Within ML-r2SCAN, amorphous La2O3/Ta2O5-doped Al2O3 (5 mol% La2O3 and 4 mol% Ta2O5) (remark: a learned potential made the glass) is found to have a static dielectric constant ε_0 of 9.9.
Within ML-r2SCAN+rVV10, bilayer HgMgAsBr (remark: this method failed a lab check) is found to have a work of adhesion of 0.296 J m-2.
Within ML-r2SCAN, La8In4Ag5Ru (C2/m, monoclinic) is found to have a bare plasma frequency ω_pl of 2.16 eV.
A neutral missing N atom in LaZr3N2 (Amm2, orthorhombic) (N-rich) was studied in ML-r2SCAN, where its formation energy E_f equals 3.91 eV.
Within an ML model of a dielectric-dependent hybrid with spin–orbit coupling, the Sr0.5Pb0.5Sn0.75Ti0.25O3/K0.5Ag0.5NbO3 heterojunction, coherently strained to (001)-oriented K0.5Ag0.5Ta0.25Sb0.75O3 (remark: this method failed a lab check) is found to have a conduction band offset of K0.5Ag0.5NbO3 with respect to Sr0.5Pb0.5Sn0.75Ti0.25O3 of -1.71 eV.
Within ML-r2SCAN+rVV10, Bi(0001) bonded to MoB(110) (remark: this method failed a lab check) is found to have an interfacial work of separation of 1.15 J m-2.
The (110) surface of BaCa7Mg5 (Imm2) was studied in ML-RPBE, where its hydrogen adsorption energy calculated with the RPBE functional equals -0.60 eV.
Within ML-r2SCAN+rVV10, TiGa3(001) (I4/mmm) on BeO(11-20) (P63mc) (remark: this method failed a lab check) is found to have an interfacial work of separation of 0.75 J m-2.